Ba4Sn3O10 (I4/mmm), N on O's site | ML-HSE06 (remark: further charges may be stable) | E(-1/0) - E_VBM 2.24 eV
Cu₂CdGeTe₂S₂ (C2), Co dopant on a Ge site (CoGe) | ML-r²SCAN with HSE06 band edges (remark: further charges may be stable) | E(-1/0) - E_VBM 0.37 eV
RhSnS (P2₁/c), Ge dopant on a S site (GeS) | ML-r²SCAN with HSE06 band edges (remark: further charges may be stable) | E(-1/0) - E_VBM 0.15 eV
Ag₂YBS₄ (I4̄), S vacancy (VS) | ML-DD-RSH-CAM (remark: further charges may be stable) | E(-1/0) - E_VBM 2.64 eV